Surrogate-model predictions

Compound, Space group, System, Method, Result
HfO2, P21/c, "-5 state of vacancy-assisted In on Hf sites (with V_Hf), monoclinic", estimated r2SCAN, rate-limiting migration barrier 2.3 eV
4H-SiC, -, diffusing Nb interstitials in the +4 charge state, ML-HSE06, activation energy for migration 2.63 eV
LiTaO3, R3c, "migration of interstitial Ga, rhombohedral, charge +1", ML-predicted r2SCAN, activation energy for migration 1.02 eV
Al2O3, R-3c, "Zr migration by the interstitial mechanism, corundum, charge 0", surrogate HSE06, migration barrier 2.12 eV
ZnTe, F-43m, "+1 state of Cr on interstitial sites, zinc-blende", surrogate r2SCAN, hopping barrier for long-range diffusion 0.35 eV
rhombohedral LaAlO3, -, Cl atom at an interstitial site in charge state +3, ML-predicted r2SCAN, rate-limiting migration barrier 1.7 eV
ZrSiO4, -, "0 state of interstitial Zn atoms, zircon-type", estimated HSE06, long-range migration barrier 0.39 eV
Sc2O3, Ia-3, "interstitially diffusing Se, q = 0, bixbyite", estimated r2SCAN, migration barrier 1.36 eV
ZnO, -, "Zr substituting Zn and migrating via a Zn vacancy carrying total charge -2, wurtzite", estimated r2SCAN, migration barrier 1.38 eV
TiO2, -, "diffusing W interstitials [+2], rutile", ML-predicted r2SCAN, diffusion barrier 1.82 eV
ZrO2, P21/c, "As(i), q = +3, monoclinic", ML-HSE06, migration barrier 3.03 eV
TiC, Fm-3m, "Cr migration by the vacancy mechanism, rock-salt, on Ti's site, paired with a vacancy of Ti", ML-r2SCAN, long-range migration barrier 5.06 eV